Machine-learning estimates, not calculations

| Crystal | Symmetry | Case | Method | Remark | Result |
|---|---|---|---|---|---|
| beta-SiC | - | Lu on the Si sublattice adjacent to Sc at a site normally held by Si | ML-estimated HSE06 | shallow levels aren't counted | +1/0 level relative to the VBM 0.09 eV |
| monoclinic HfO2 | P21/c | Cu_i interstitial beside Li substituting for Hf | ML-estimated HSE06 | shallow levels aren't counted | thermodynamic -1/-2 level above the valence band 3.4 eV |
| monoclinic ZrO2 | P21/c | complex of silicon in place of one oxygen atom and a tungsten atom occupying a zirconium site | ML-estimated HSE06 | shallow levels aren't counted | +2/0 ionization level above the VBM 2.73 eV |
| InGaZnO4 | P2/m | Ge_Zn-W_In pair, an ordered alloy | ML-HSE06 | shallow levels aren't counted | thermodynamic +5/+4 level above the valence band 1.57 eV |
| zinc-blende GaAs | F-43m | F_i defect directly beside the N-on-As substitution | ML-HSE06 | shallow levels aren't counted | +1/-1 ionization level above the VBM 0.32 eV |
| HfZrO4 | Pc | Al on Hf's site next to Ti on Zr's site, an ordered alloy | ML-estimated HSE06 | shallow levels aren't counted | 0/-1 thermodynamic level (from VBM) 1.01 eV |
| wurtzite GaN | P63mc | Nb_Ga-P_N complex | estimated HSE06 | shallow levels aren't counted | +1/0 thermodynamic level (from VBM) 2.59 eV |
| 2H-AlN | - | substitutional As on the N site paired with Sr on the Al sublattice at nearest-neighbour distance | ML-estimated HSE06 | shallow levels aren't counted | transition level above valence band (+1/0) 1.74 eV |
| tungstenite (WS2) | P63/mmc | first-neighbour pair formed by Li at an interstitial site and one Ga atom in place of a host S atom | estimated HSE06 | shallow levels aren't counted | 0/-1 thermodynamic level (from VBM) 0.86 eV |
| h-BN | P63/mmc | Ga on N's site next to Sc on B's site | surrogate HSE06 | shallow levels aren't counted | +2/+1 level relative to the VBM 1.52 eV |
| hafnon, HfSiO4 | - | vacancy on the Hf sublattice as a nearest neighbour of an empty Hf lattice site | ML-HSE06 | shallow levels aren't counted | location of ε(-4/-8) above the valence band edge 2.96 eV |
| diamond cubic Si | Fd-3m | Pd_Si substitutional defect in the first coordination shell of the Au-on-Si substitution | ML-estimated HSE06 | shallow levels aren't counted | -1/-2 charge-state transition energy above the VBM 1.08 eV |
| tetragonal SrTiO3 | - | interstitial Mn directly beside the Be-on-Sr substitution | surrogate HSE06 | shallow levels aren't counted | ε(+1/0) above the valence band maximum 2.8 eV |
| wurtzite ZnO | P63mc | C_O substitution beside boron on the zinc site | surrogate HSE06 | shallow levels aren't counted | transition level above valence band (+3/+1) 0.73 eV |
| α-quartz SiO2 | - | C at an O site next to O in place of one Si atom | surrogate HSE06 | shallow levels aren't counted | transition level above valence band (-1/-2) 6.2 eV |
| beta-Ga2O3 | - | Cl on O's site next to interstitial Mn | ML-predicted HSE06 | shallow levels aren't counted | thermodynamic +4/+3 level above the valence band 1.07 eV |
| θ-Al2O3 | - | empty O lattice site with the Cu interstitial as its nearest neighbour | surrogate HSE06 | shallow levels aren't counted | position of the 0/-1 level above the VBM 6.12 eV |
| cubic diamond (C) | - | F interstitial defect adjacent to a vanadium interstitial defect | surrogate HSE06 | shallow levels aren't counted | acceptor ionization energy (0/-) 4.62 eV |
| rhombohedral LaAlO3 | R-3c | Fe on Al's site next to interstitial H | ML-HSE06 | shallow levels aren't counted | transition level above valence band (0/-2) 4.53 eV |
| β-Si3N4 | P63/m | nearest-neighbour pair of Sn substituting for Si and the As-on-N substitution | ML-estimated HSE06 | shallow levels aren't counted | ε(+3/+2) above the valence band maximum 0.11 eV |
| zinc-blende InP | - | nearest-neighbor pair of a Be atom occupying an In site and Ba on the In site | surrogate HSE06 | shallow levels aren't counted | transition level above valence band (0/-1) 0.49 eV |
| bixbyite In2O3 | - | Cu atom occupying an In site paired with interstitial K | surrogate HSE06 | shallow levels aren't counted | transition level above valence band (+1/0) 0.89 eV |
| Ge-I | - | interstitial Li atom with a single Br atom replacing Ge as its nearest neighbour | ML-estimated HSE06 | shallow levels aren't counted | E(+1/0) − E_VBM 0.55 eV |
| bixbyite Y2O3 | - | Al on Y's site next to interstitial Fe | ML-predicted HSE06 | shallow levels aren't counted | (0/-1) level measured from the valence band maximum 5.23 eV |